Properties predicted by machine learning for known or invented materials:

ML-DFT (r2SCAN) run on Sr₅P₃F (P4̄2m) finished: rate of change of the band gap with pressure = 11 meV/GPa
ML-r2SCAN+U run on BeYO(PO₄) (P1̄) finished: rate of change of the band gap with pressure = 27 meV/GPa